# Machine-learning estimates (not first-principles results)

According to ML-HSE06 on a learned potential's paths, Ba migration by the interstitial mechanism in Ba5Sn2As6 (Pbam) (charge: 2, path: the easiest) has a migration barrier of 0.75 eV.
According to ML-HSE06 on a learned potential's paths, Ag migration by the vacancy mechanism in AgCdGaSe3 (Cm) (charge: 1, path: the easiest) has a migration barrier of 0.61 eV.